compound	space group	case	method	remark	result
amorphous Ta-Zn-O (cation ratio Ta:Zn = 94:6)	-	-	ML-r2SCAN with HSE06's shift	a learned potential made the glass; this method failed a lab check	estimated Tauc optical gap 4.66 eV
amorphous Al-La-Sr-Si-O (cation ratio Al:La:Sr:Si = 44:31:13:12)	-	-	ML-HSE	a learned potential made the glass	estimated energy gap including band tails 5.25 eV
Sb4 Se4 Sr1(010) slab	Pnma	-	ML-r²SCAN	-	r2SCAN-calculated sulfur adsorption energy ΔE_S 0.06 eV
C5 Ni3 W2	R-3m	W–Ni antisite pair, charge: 0	ML-r²SCAN	-	formation energy of a close antisite pair 2.04 eV
B1 Er1 Pd1	Pnma	B–Pd antisite pair, charge: 0	ML-r²SCAN	-	formation energy of a close antisite pair 1.74 eV
Gd3 La2 O18 Sc1 Sm6	R-3	calculated at 300 K	ML-r²SCAN	-	isotopically pure lattice thermal conductivity 4.8 W/(m·K)
Mn4 Ti1(20-1) slab	C2/m	-	ML-r²SCAN	-	work function Φ 3.82 eV
O5 Pb1 Rh2(010) slab	Pnc2	-	an ML model of the study of adsorption in HSE06+D4 (starting from r2SCAN's structures)	-	adsorption energy E_ads of H₂O calculated using HSE06 with the D4 dispersion correction -1.23 eV
R-3m Ti5Al2C3(0001) on P-3m1 AgScSe2(0001)	-	-	ML-r2SCAN+rVV10	this method failed a lab check	ideal work of separation 2.20 J/m^2
film of SrSi₆N₈ (010) (Imm2) on KMgF₃ (100) (Pm-3m)	-	-	ML-r2SCAN+rVV10 with HSE06 band edges	-	barrier height for holes going from SrSi₆N₈ to KMgF₃ 4.28 eV
Ba3 F4 O5 Ti2	I4/mmm	-	ML-r²SCAN	-	estimated band-gap energy 2.10 eV
amorphous Ge-Al-O (cation ratio Ge:Al = 60:40)	-	-	an ML model of a learned potential	-	mass per unit volume 3.26 g/cm^3
SmHoFe2Co2Pd4	P-4m2	(110) surface	ML-r²SCAN	-	r2SCAN-calculated hydrogen adsorption energy ΔE_H -0.75 eV
Br16 Ce7 Cl8 S1	Cm	-	ML-r2SCAN+U+rVV10	-	formation enthalpy -2.03 eV/atom
amorphous Si₂₈.₅Mg₈O₆₀.₃N₃.₂	-	-	ML-r2SCAN with HSE06's shift	a learned potential made the glass; this method failed a lab check	estimated Tauc optical gap 6.31 eV
P63/mmc NiSb(0001) on Pnma Ca2Si(001), fit 4	-	-	ML-r2SCAN+rVV10 with HSE06 band edges	this method failed a lab check	barrier height Φ_Bn 0.59 eV